Estimates, from a fitted model

For each compound: ML-estimated point of fusion [K]; ML-estimated bulk modulus [GPa]
CoLi₂B₃Cl₁₃, 492 15
InCl₃, 681 13
MnEuSiS₄, 1393 47
La₅O₁₅Ta₃, 2349 130
Ti₃Gd₄SiO₁₄, 1924 180
Fe2As4Pd3S12, 817 25
AgInS1.45Se0.55 (I-42d), 1197 49
CoBO₃, 1563 200
Cu₄Sc, 1249 120
SmTb₃K₉H₂₁, 1004 25
hexagonal ScI₂ (P6₃/mmc, No. 194), 1157 21
NdSiPd₃, 1533 120
Co₃Ge₇, 1117 140
LaK₃I₆, 825 11
Ir₈In₉Gd₂₆, 1367 65
CsSi₅, 1187 71